# Approximate values from a learned model for known or invented materials

We ran ML-HSE on C6H6MnO6S (Fmmm) and found that its estimated VBM–CBM gap is 3.6 eV. When a Cd0.125Zn0.875Se/InP0.125As0.875 heterostructure, (001) orientation, at the in-plane lattice constant of In0.75Al0.25P is calculated with ML-HSE06 + spin-orbit coupling (remark: this method failed a lab check), the VBO (first layer − the second layer) is -1.0 eV. When a Fm-3m Rb2S (111)/P42/mnm TaO2 (100) junction is calculated with ML-r2SCAN+rVV10 (remark: this method failed a lab check), the W_sep is 0.3 J/m2. We ran ML-r2SCAN+U on HfO4Te (Aea2, No. 41) and found that its bulk elastic modulus is 85 GPa. When a Cd0.875Zn0.125S/InP heterostructure, (001) orientation, at the in-plane lattice constant of InP is calculated with ML-HSE06 + spin-orbit coupling (remark: this method failed a lab check), the CBO (second layer − the first layer) is 0.1 eV. When a dilute Ti impurity in indium (R-3m, No. 166) is calculated with ML-r2SCAN+rVV10, the impurity solution energy relative to its pure element is 0.6 eV. When Na migration by the vacancy mechanism in Na8Ta7NbO24 (P-1) (charge: 1, path: the easiest) is calculated with ML-r2SCAN on a learned potential's paths, the migration barrier is 1.3 eV. When AgFr2PS4 (P-1, No. 2) is calculated with ML-r2SCAN+rVV10, the κL (avg., isotopically pure, 300 K, r2SCAN-BTE) is 0.4 W/m-K. We ran ML-HSE on the PSSn(101) surface (Pnma, No. 62) (from the bulk band edges) and found that its IP is 5.2 eV. We ran ML-HSE06 + spin-orbit coupling on GaSb/Al0.25Ga0.75As0.25Sb0.75 on InP0.5625Sb0.4375(001) (remark: this method failed a lab check) and found that its CBO (second layer − the first layer) is -0.1 eV. When Al on Zn's site in K2Zn(H2P2O7)2·2H2O (P-1) (in the growth that favours it most) is calculated with ML-r2SCAN with HSE06 band edges (remark: further charges may be stable), the midgap formation energy is 0.7 eV. We ran ML-r2SCAN+U on a neutral titanium vacancy in Br6CrTi (I4/mmm, No. 139) (Ti-rich) and found that its formation energy is 5.3 eV.